Approximate values: calculated results with some random noise added.

For a system consisting of B for Si in the film (site 4, with 3 Ti, 1 Ge and 2 Si as neighbours) at a contact of amorphous Ti0.50(Si,Ge)0.50 on Si0.5Ge0.5, wide sample 9, the approximate r2SCAN (VASP, relaxed, k points: 3) segregation energy with respect to a bulk site is about -0.14 eV.
For the segregation energy with respect to a bulk site for Sb for Ge in plane 4 (site 1, with 4 Ge as neighbours) at a contact of amorphous Ti0.50Ge0.50 on Ge, sample 1, the approximate r2SCAN (VASP, relaxed, spin orbit: False) value is about -0.4 eV.
Our approximate HSE06 (Ansatz, unrelaxed) estimate of the segregation energy with respect to a bulk site for Si-site B at the junction of amorphous Ti0.33(Si,Ge)0.67 with Si0.5Ge0.5 (sample no. 4, layer 5, site no. 1, local environment: 1 Ge, 3 Si) is about -0.2 eV.
Applied to Si-site C at the junction of amorphous Ti0.62(Si,Ge)0.38 with Si0.5Ge0.5 (sample no. 1, layer 3, site no. 2, local environment: 2 Ge, 2 Si), approximate r2SCAN (Ansatz, on VASP's structure, k points: 4) gives the segregation energy with respect to a bulk site as about -0.20 eV.
We report the approximate r2SCAN (VASP, unrelaxed) segregation energy with respect to a bulk site for the S-doped a-Ti0.50Si0.50/Si contact (wide sample 3, dopant on Si site 1 in the film, next to 2 Ti + 3 Si) as about -2.0 eV.
In the approximate r2SCAN (Ansatz, on VASP's structure) description of substitutional S on Ge site 8 of plane 5, with 1 Ge and 3 Si nearest neighbors, in wide sample 3 of an amorphous Ti0.50(Si,Ge)0.50 contact to Si0.5Ge0.5, the segregation energy with respect to a bulk site is -0.7 eV.
For the Ga-doped a-Ti0.50(Si,Ge)0.50/Si0.5Ge0.5 contact (wide sample 10, dopant on Si site 1 in plane 1, coordination: 3 Ge + 1 Si), approximate r2SCAN (VASP, relaxed) gives the segregation energy with respect to a bulk site as -0.35 eV.
